Surrogate-model predictions for possibly hypothetical materials (not first-principles results):

ML-r2SCAN+rVV10 gives P6_3/mmc barium nickelate (11-20)/Pnna GeAsSe(001), fit 2 (remark: this method failed a lab check) a work of separation per unit area of 0.4 J/m^2.

ML-r2SCAN+rVV10 predicts that Pm$\bar{3}$m YbIn (110) on top of P6$_3$/mmc WSe$_2$ (0001) (remark: this method failed a lab check) has a work of separation per unit area of 0.7 J/m^2.

ML-r2SCAN+rVV10 gives Cmcm TiSi$_2$ (010) on top of Ia$\bar{3}$ Dy$_2$O$_3$ (110) (remark: this method failed a lab check) a work of separation per unit area of 1.6 J/m^2.

ML-r2SCAN+rVV10 gives P63/mmc Tm(0001) on P-3m1 Tm2O2S(0001) (remark: this method failed a lab check) a work of separation per unit area of 1.8 J/m^2.

ML-r2SCAN+rVV10 predicts that Pmmn Cu3Ge(100) on Fddd TiSi2(010) (remark: this method failed a lab check) has a work of separation per unit area of 2.6 J/m^2.

ML-r2SCAN+rVV10 gives P42/nmc ZrO2(100) on P4/nmm LaSF(001), fit 2 (remark: this method failed a lab check) a work of separation per unit area of 0.8 J/m^2.

ML-r2SCAN+rVV10 predicts that R$\bar{3}$c Ga$_2$O$_3$ (01$\bar{1}$2) on top of Pm$\bar{3}$m NbIr$_3$ (100) (remark: this method failed a lab check) has a work of separation per unit area of 3.4 J/m^2.

ML-r2SCAN+rVV10 gives P4$_2$/mnm MoO$_2$ (100) on top of P4$_2$/mnm GeO$_2$ (100) (remark: this method failed a lab check) a work of separation per unit area of 2.6 J/m^2.

ML-r2SCAN+rVV10 gives R3m MoS$_2$ (0001) on top of I$\bar{4}$3d Bi$_4$Si$_3$O$_{12}$ (110) (remark: this method failed a lab check) a work of separation per unit area of 0.2 J/m^2.

ML-r2SCAN+rVV10 gives Pca2$_1$ ZrO$_2$ (100) on top of Pm$\bar{3}$m LaPb$_3$ (100) (remark: this method failed a lab check) a work of separation per unit area of 1.5 J/m^2.

ML-r2SCAN+rVV10 predicts that F$\bar{4}$3m AlSb (110) on top of P6$_3$/mmc Ti$_2$AlN (10$\bar{1}$0) (remark: this method failed a lab check) has a work of separation per unit area of 1.1 J/m^2.

ML-r2SCAN+rVV10 predicts that Pm$\bar{3}$m YbPd (111) on top of Fm$\bar{3}$m HoS (100) (remark: this method failed a lab check) has a work of separation per unit area of 1.9 J/m^2.

ML-r2SCAN+rVV10 predicts that Pm-3n Nb3Ge(100) on P4/mcc NbTe4(100) (remark: this method failed a lab check) has a work of separation per unit area of 2.2 J/m^2.

ML-r2SCAN+rVV10 gives P4/nmm ZrSiSe (001) on top of I4/mcm Ta$_2$B (001) (remark: this method failed a lab check) a work of separation per unit area of 2.3 J/m^2.

ML-r2SCAN+rVV10 gives P63/mmc Cr2AlC(0001) on R-3c AlF3(01-12) (remark: this method failed a lab check) a work of separation per unit area of 1.0 J/m^2.

ML-r2SCAN+rVV10 predicts that Pnma NaMgF3(001) on P-1 CaGe2O5(100) (remark: this method failed a lab check) has a work of separation per unit area of 1.2 J/m^2.